Calculated results with some random noise added

When Ag on Cd's site next to interstitial H in zinc-blende CdTe (F-43m) is calculated with approximate HSE06, the stabilization energy of the pair in Ag_Cd(-1) + H_i(+1) → Ag_Cd–H_i(0) is 0.81 eV.

We ran approximate HSE06 on C on the O sublattice in the first coordination shell of C substituting for O in monoclinic HfO2 (remark: a level of C_O–C_O may be missing) and found that its -1/-2 transition level relative to the CBM (downward) is 0.82 eV.

When Co on interstitial sites [0] in orthorhombic YF3 (unpaired electrons: 1) is calculated with approximate HSE06, the migration barrier (along [0 1 0]) is 0.22 eV.

When the Br interstitial in charge state +1 in bulk hexagonal BN is calculated with approximate HSE06, the kinetic barrier to long-range diffusion (within the (0 0 1) plane) is 0.33 eV.